compound  symmetry  method  interband ε2 (2 eV)
Sr2Ga4Al3  Fmmm  ML-r²SCAN  28.4
Lu2Ga3Ge2  #12  ML-r²SCAN  29.7
Zr7Sc7B6  #63  ML-r²SCAN  16.2
Nd6Se5  #12  ML-r2SCAN+rVV10  6.06
Ga3PdSe8  C2/m  ML-r2SCAN+rVV10  10.9
CrMnTcAl  R3m  ML-r²SCAN  25.0
Pd6PtBi2  C2/m  ML-r²SCAN  21.2
In3Co4  #63  ML-r²SCAN  20.6
LaYAuSi3  #69  ML-r²SCAN  20.1
La3Mg3Si4P2Au6  P-3m1  ML-r²SCAN  17.0
LaZn2Ge  #123  ML-r²SCAN  22.9
Hf2Ru3  #63  ML-r²SCAN  25.4